Estimates, from a fitted model

Columns: ML-estimated Debye temperature [K]; ML-estimated melting temperature [kelvins]; ML-estimated thermal conductivity k [W/(m K)]
Sr7Zn3Ni2As6P2 = 266 1506 1.36
LuYIn intermetallic = 206 1651 11.0
EuGe2Ru2 = 263 1723 13.6
In2P4Sr3 = 280 1495 2.12
Si(CaS2)2 = 346 1597 2.56
lithium praseodymium silicide (LiPr2Si2) = 329 1615 3.54
Si0.15Pb0.85O2 = 317 1269 5.1
YPtAs = 264 1889 8.9